Estimates, from a fitted model

For each compound: ML-estimated fundamental gap [eV]; ML-estimated coefficient of thermal conductivity [W m⁻¹ K⁻¹]; ML-estimated atomic volume Ω [Å^3]; ML-estimated melting point T_m [K]
CeCsSe4 = 1.55, 0.82, 32.1, 1180
Rb(BiO2)2 = 2.17, 1.20, 19.44, 991
AgGa3As1.99P0.01Se2 (P-4m2) = 1.16, 1.90, 23.3, 1264
AgAl3Te5 = 2.30, 1.43, 30.3, 1187
LaRbSO (P4/nmm) = 4.01, 2.07, 24.8, 1676
BaFe1.95Co0.05Se3 = 0.23, 1.39, 24.9, 1341
YPH4O6 = 7.28, 1.62, 10.07, 880
BiMgCs = 0.18, 1.97, 37.7, 1022
PdCs2O2 (Immm) = 1.76, 1.65, 21.4, 1124
AlAs0.06Sb0.94 = 1.62, 23.9, 28.5, 1272
AsRhS = 1.32, 14.2, 16.09, 1635
Cs2SiSe3 = 2.87, 0.64, 36.8, 926
DyRh0.5Mn0.5O3 = 1.29, 2.52, 11.41, 1937
Sn2GeS4 (P21/c) = 1.99, 1.08, 24.9, 853
AlLaS3 = 2.93, 1.66, 21.0, 1550
LaRbGeS4 = 3.44, 1.05, 27.2, 1292